| Compound | Symmetry | System | Functional | Result |
|---|---|---|---|---|
| Sr5Zn5In | P-6m2 | (20-21) face | ML-r2SCAN | ΔE_NH2* (r2SCAN) -1.28 eV |
| CaZn3As3 | P6_3mc | (10-11) face | ML-r2SCAN | carbon adsorption energy calculated with the r²SCAN functional 3.64 eV |